Surrogate-model predictions

compound	system	method	pairing energy for As_O^{+3} + V_Hf^{0} ⇌ (As_O–V_Hf)^{+3} (energy cost of separating the pair) [eV]
m-HfO2	hafnium vacancy next to arsenic replacing oxygen	estimated HSE06	8.46